Output of a DFT surrogate for materials that may not exist (not simulated directly).

[ML-HSE] Cs4Y7TaCu22O37 (C2): estimated band gap = 2.6 eV
[ML-HSE06+D3] Mg2ZnSe2S (Cmc21): estimated band gap = 3.6 eV